Predictions of a model fitted to DFT for possibly hypothetical materials:

We ran ML-DD-RSH-CAM on S vacancy in Y3ONS2 in C2/m (remark: further charges may be stable) and found that its trap level E_t − E_v (+1/0) is 2.95 eV.
When Zr3Ti6Tc8(10-11) surface in P-31m, trigonal is calculated with ML-r²SCAN, the E_ads of CO (r2SCAN) is -3.13 eV.
When a dilute Fe solute in Se in P63/mmc is calculated with ML-r²SCAN, the solution energy referenced to the solute's elemental chemical potential is -0.23 eV.
When the (11-26) surface of Fe5Si2 in R-3m is calculated with ML-r2SCAN+rVV10, the surface formation energy is 2.54 J m⁻².